Values estimated by a neural network for known or invented materials

[ML-r2SCAN] Ag2ZnGeSe2S2 [Fmm2], at 300 K: volumetric heat capacity at constant volume = 1.68 MJ/(m³ K)
[ML-r²SCAN+U] NdBa₂SbO₆ [C2/m], T/K = 300: volumetric heat capacity at constant volume = 2.17 MJ/(m³ K)
[ML-r2SCAN] W₂GdRbO₈ [C2/c], T/K = 300: volumetric heat capacity at constant volume = 2.33 MJ/(m³ K)
[ML-r2SCAN] Ba4Si2HgAsP5 [Cm], at 300 K: volumetric heat capacity at constant volume = 1.39 MJ/(m³ K)
[ML-r2SCAN] SnCoBi₂O₆ [R-3m], T/K = 300: volumetric heat capacity at constant volume = 2.57 MJ/(m³ K)
[ML-r2SCAN] CrAcOSe₂ [C2/m], T/K = 300: volumetric heat capacity at constant volume = 1.89 MJ/(m³ K)
[ML-r2SCAN] HfCuCsSe₂S [Cmcm], T/K = 300: volumetric heat capacity at constant volume = 1.55 MJ/(m³ K)
[ML-r2SCAN] AgK₂PO₄ [P4₂/mmc], T/K = 300: volumetric heat capacity at constant volume = 1.96 MJ/(m³ K)
[ML-r²SCAN+rVV10] MgCaTe₂ [R-3m], T/K = 300: volumetric heat capacity at constant volume = 1.37 MJ/(m³ K)
[ML-r²SCAN+U+rVV10] NiTlBr₃ [P6₃/mmc], T/K = 300: volumetric heat capacity at constant volume = 1.51 MJ/(m³ K)
[ML-r²SCAN+rVV10] Cs2HgSnTe2S2 [C2], at 300 K: volumetric heat capacity at constant volume = 1.08 MJ/(m³ K)
[ML-r2SCAN] Ba2ZnSO6 [Fm-3m], at 300 K: volumetric heat capacity at constant volume = 2.62 MJ/(m³ K)
[ML-r2SCAN] In₃ErLa₄O₁₂ [P1], T/K = 300: volumetric heat capacity at constant volume = 2.40 MJ/(m³ K)
[ML-r2SCAN] La₆Co₂Ge₃Pt₂S₁₄ [P-4m2], T/K = 300: volumetric heat capacity at constant volume = 1.72 MJ/(m³ K)
[ML-r²SCAN+rVV10] Cs2S2 [P-62m], at 300 K: volumetric heat capacity at constant volume = 1.01 MJ/(m³ K)
[ML-r2SCAN] NbYSr₂O₆ [Fm-3m], T/K = 300: volumetric heat capacity at constant volume = 2.34 MJ/(m³ K)
[ML-r²SCAN+rVV10] FeBa₁₂Ge₃AsS₂₁ [P2₁], T/K = 300: volumetric heat capacity at constant volume = 1.41 MJ/(m³ K)
[ML-r2SCAN] BaCuCO₃F₂ [Pbcm], T/K = 300: volumetric heat capacity at constant volume = 2.45 MJ/(m³ K)
[ML-r2SCAN] CaBaSi [Pnma], T/K = 300: volumetric heat capacity at constant volume = 1.19 MJ/(m³ K)
[ML-r2SCAN] Zn₃Rb₆K₂Cs₃H₁₇ [I4/mcm], T/K = 300: volumetric heat capacity at constant volume = 1.30 MJ/(m³ K)
[ML-r2SCAN] Nb₃NaO₈ [Ibam], T/K = 300: volumetric heat capacity at constant volume = 2.73 MJ/(m³ K)
[ML-r²SCAN+U] Cu3B7O12 [F-43c], at 300 K: volumetric heat capacity at constant volume = 2.66 MJ/(m³ K)
[ML-r2SCAN] orthorhombic TiTb₂O₅, T/K = 300: volumetric heat capacity at constant volume = 2.38 MJ/(m³ K)
[ML-r²SCAN+rVV10] K₂S₅ [P2₁2₁2₁], T/K = 300: volumetric heat capacity at constant volume = 1.45 MJ/(m³ K)